Machine-learning estimates, not calculations

| formula | functional | remark | work of separation W_sep [J/m2] |
|---|---|---|---|
| LaRh(010)/hexagonal CdS(10-10) | surrogate r2SCAN+rVV10 | this method failed a lab check: work of separation | 1.66 |
| Cu(100)/MnPS3(001) | surrogate r2SCAN+rVV10 | this method failed a lab check: work of separation | 0.77 |
| Hf(10-11)/Ba3V2O8(01-12) | surrogate r2SCAN+rVV10 | this method failed a lab check: work of separation | 1.65 |
| Sr(10-11)/SrMg2Bi2(0001) | surrogate r2SCAN+rVV10 | this method failed a lab check: work of separation | 0.91 |
| AgInSe2(110)/TiO2(101) [P42/mnm] | surrogate r2SCAN+rVV10 | - | 0.44 |
| YB2(10-11)/TiSe(10-10) | surrogate r2SCAN+rVV10 | - | 1.69 |
| Ta2C(0001)/ZrN(100) | surrogate r2SCAN+rVV10 | - | 2.68 |
| Zr(10-11)/MgAl2O4(110) | surrogate r2SCAN+rVV10 | this method failed a lab check: work of separation | 2.16 |
| P63mc BeO(11-20) on Fm-3m Li2Te(110) | surrogate r2SCAN+rVV10 | - | 0.29 |
| P6/mmm YGa2(10-11) on P42/mnm MnO2(110) | surrogate r2SCAN+rVV10 | this method failed a lab check: work of separation | 2.54 |
| KSnAs(10-10)/PrOBr(001) | surrogate r2SCAN+rVV10 | - | 0.29 |
| BaS(100)/Th3N4(0001) | surrogate r2SCAN+rVV10 | - | 0.7 |
| AgAuF4(112)/RbHoO2(10-14) | surrogate r2SCAN+rVV10 | - | 1.02 |
| Ca(001) on N-ended Ti3AlN(001) (antiperovskite structure) | surrogate r2SCAN+rVV10 | this method has passed no lab check, and failed one on pairs that react | 1.41 |
| Fm-3m SrO(100) on F-43m NbRuSb(110) | surrogate r2SCAN+rVV10 | - | 1.13 |
| Pm-3m VRh3(110) on Fm-3m NbN(100) | surrogate r2SCAN+rVV10 | - | 3 |
| Pt2Si(101)/W2C(010) | surrogate r2SCAN+rVV10 | - | 3.83 |
| R-3m MoB2(10-14) on Fm-3m ErSb(100) | surrogate r2SCAN+rVV10 | - | 1.83 |
| Cu3TaS4(100)/Cu2ZnSnS4(001) | surrogate r2SCAN+rVV10 | - | 1.27 |
| P63/mmc BN(0001) on P-3m1 BaMg2Bi2(0001) | surrogate r2SCAN+rVV10 | - | 0.37 |
| HfMo2(110)/CoSi2(110) | surrogate r2SCAN+rVV10 | - | 5.06 |
| I4/mmm MoSi2(001) on Pnna GeAsSe(001) | surrogate r2SCAN+rVV10 | this method failed a lab check: work of separation | 0.62 |
| Ba3SiO5(110)/CoSb3(110) | surrogate r2SCAN+rVV10 | - | 1.24 |
| interface between Ru(0001) and ZnF2(110) | surrogate r2SCAN+rVV10 | this method failed a lab check: a work of adhesion's change between two substrates | 0.93 |